Compound	Space group	System	Theory	E_surf [J/m²]
triclinic VWO5 (2-10) surface	No. 2	-	ML-r2SCAN	0.51
orthorhombic Y3Ag2Al3 (010) surface	No. 63	-	ML-r2SCAN	1.06
triclinic Sr2SnC3 (001) surface	No. 2	-	ML-r2SCAN	0.48
TaCo3	Immm	(011) surface	ML-r2SCAN	2.75